Estimates, from a fitted model

Each compound, then its ML-estimated forbidden gap [eV]
Sn$_{0.2}$Ge$_{0.8}$Se$_2$: 2.10
PrCr7H2O9: 1.30
MnOs0.25Ru0.75O4: 0.64
B4 Cu1 Lu2 Se10: 1.68
Li$_{0.23}$Zn$_{0.77}$Ge$_{1.1}$Ga$_{0.9}$N$_3$: 3.16
Pbcn Ta$_2$Zn$_{0.95}$Ni$_{0.05}$O$_6$: 3.99
Rb1 Se3 Y1 Zn1 (Cmcm): 2.52
Ba3Sb3ClO10: 3.68
Mn0.03Ca0.97PbO3: 2.14
Gd2 Mo3 Se12: 1.10
Na$_{1.17}$Yb$_{0.96}$Ti$_{0.83}$O$_4$: 3.80
NaLa(PSe3)2: 2.23
Bi$_{1.5}$Sb$_{0.5}$Te$_{1.44}$Se$_{1.56}$: 0.23
Sr$_{1.18}$Nd$_{0.82}$CoO$_4$: 1.34
InSb$_{0.97}$As$_{0.03}$: 0.17
Sn$_{0.9628}$Ge$_{0.0196}$Te: 0.22
S5 Zr1: 1.50
Ca$_{2.3}$Ba$_{0.7}$P$_2$O$_8$: 7.39
Fm$\bar{3}$m Na$_{0.97}$As$_{2.03}$Se$_{0.5}$: 1.61
As1 In6 P5: 1.20
Fe$_{0.7}$Al$_{0.3}$AsO$_4$: 2.81
CsNa2As: 0.70
Dy1.97Nd0.03Si2O7: 6.93
Gd2 S4 Zn1: 2.88